Estimates, from a fitted model

Each compound, then its ML-estimated high-frequency permittivity
Mg₀.₉₆Fe₀.₀₄O (Fm3̄m, cubic) | 3.02
BiAsTeSe₂ | 29.8
SnAs₂S₆ | 7.0
Sb2S5 | 8.9
Ho₂ScNbO₇ | 4.41
K₀.₈Fe₁.₅₆₈In₀.₀₃₂Se₂ | 6.6
MgPt2SnS4 (P31) | 9.7
As₁.₁Sb₀.₉O₃ | 4.12
Al₀.₆₄In₀.₁₃Ga₀.₂₂₀₈B₀.₀₀₉₂N | 4.56
H₃GaO₃ | 2.77
Sr7B10W2I2O27 | 3.14
K₇Hg₂Cl₁₁ | 2.60
SiF1.2Br2.8 | 2.64
Cs₂Ni₃Te₄ | 7.6
LiBTe₂ (Pna2₁, orthorhombic) | 6.7
AlO | 3.86